Machine-learning estimates, not calculations

* quartz-type GeO2, Al substitutional on Ge neighboring a Mg substitutional on Ge: surrogate hybrid DFT (HSE06) association energy for neutral defects (energy cost of separating the pair) 1.34 eV